ML estimates

ML-r²SCAN run on Co3GaI5Cl4 (P-3) finished: r2SCAN high-frequency relative permittivity = 4.15
ML-HSE run on SnAgF5 (P1) finished: ε∞ = 2.30
ML-r2SCAN+U and HSE06 run on Cr2Y5O12 (Pmn2_1) finished: ε∞ = 4.52
ML-r²SCAN run on AlScZn3S6 (Cmce) finished: ε∞ = 5.70
ML-r²SCAN run on K5As3P2Pd5S20 (Cm) finished: ε∞ = 4.98
ML-HSE run on AuCu2Zn2NaF12 (I-4) finished: ε∞ = 2.44
ML-HSE run on La2Zr2O5S2 (I4/mmm) finished: ε∞ = 4.68
ML-r2SCAN and r2SCAN+rVV10 run on phosphenic fluoride (P2_12_12_1) finished: ε∞ = 2.27
ML-HSE run on SrHfV2O8 (I-4m2) finished: ε∞ = 3.98
ML-r²SCAN run on Bi3Ag2MgS5Cl3 (P1) finished: r2SCAN high-frequency relative permittivity = 7.68
ML-r²SCAN run on MgCdNi2Te4 (I-42m) finished: r2SCAN high-frequency relative permittivity = 10.4
ML-HSE run on CdNa2I4 (I-42m) finished: ε∞ = 3.19